# Values estimated by a neural network

ML-r²SCAN gives Fe2Ru4GaSi [R-3m] a daylight transmittance of a 10 nm film of 14.6 %.
ML-r²SCAN predicts that La2Ag3Au2 [C2/m] has a daylight transmittance of a 10 nm film of 34.0 %.
ML-r²SCAN gives ZnHo7 [Fm-3m] a daylight transmittance of a 10 nm film of 29.5 %.
ML-r2SCAN+rVV10 gives PuSb7Te11 [P-3m1] a daylight transmittance of a 10 nm film of 9.3 %.
ML-r²SCAN predicts that Sr2Au2Al [P4/mbm] has a daylight transmittance of a 10 nm film of 39.3 %.
ML-r²SCAN gives AlRhCuZn [F-43m] a daylight transmittance of a 10 nm film of 51.1 %.
ML-r²SCAN gives Sr2Zn15Si5Ni4 [Fmmm] a daylight transmittance of a 10 nm film of 17.1 %.
ML-r²SCAN predicts that WPd4Zn [Pmmm] has a daylight transmittance of a 10 nm film of 16.4 %.
ML-r²SCAN predicts that TiPdZnAl [F-43m] has a daylight transmittance of a 10 nm film of 36.3 %.
ML-r²SCAN predicts that HfPd4Zn2Au [P4/mmm] has a daylight transmittance of a 10 nm film of 21.1 %.
ML-r²SCAN gives Zr5RuZn2 [Pbam] a daylight transmittance of a 10 nm film of 20.7 %.
ML-r²SCAN predicts that Ta2CuAl3 [P6_3/mmc] has a daylight transmittance of a 10 nm film of 20.1 %.
ML-r²SCAN predicts that Ti2S3 [P2_1/m] has a daylight transmittance of a 10 nm film of 53.6 %.
ML-r²SCAN predicts that CrTi2N3 [Immm] has a daylight transmittance of a 10 nm film of 43.9 %.
ML-r²SCAN gives Zr6SbZn [R-3] a daylight transmittance of a 10 nm film of 21.5 %.
ML-r²SCAN predicts that SrNi4SbP2 [P4/mmm] has a daylight transmittance of a 10 nm film of 44.9 %.
ML-r²SCAN gives SrGdSbAs2Pd9 [Immm] a daylight transmittance of a 10 nm film of 28.5 %.
ML-r²SCAN gives TiW4Mn5 [Cmmm] a daylight transmittance of a 10 nm film of 13.6 %.
ML-r²SCAN gives W6TiSn [P4/mmm] a daylight transmittance of a 10 nm film of 16.6 %.
ML-r2SCAN+rVV10 predicts that HfNbSe4 [C2/m] has a daylight transmittance of a 10 nm film of 54.0 %.
ML-r²SCAN gives Ca12Ga28Ni9Rh2 [R3] a daylight transmittance of a 10 nm film of 23.1 %.
ML-r²SCAN gives ScGaSb2 [P-3m1] a daylight transmittance of a 10 nm film of 22.2 %.
ML-r²SCAN gives ScTi10V5In2Fe6 [Cmmm] a daylight transmittance of a 10 nm film of 19.5 %.
ML-r²SCAN gives SrCa2Ga4 [Immm] a daylight transmittance of a 10 nm film of 32.1 %.